Surrogate-model predictions

When I4/mmm BaO2(110) on Fm-3m PbS(100) is calculated with ML-predicted r2SCAN+rVV10, the separation work is 0.62 J/m². We ran ML-predicted r2SCAN+rVV10 on the TiGa3(001)/TbAs(100) interface and found that its separation work is 1.53 J/m².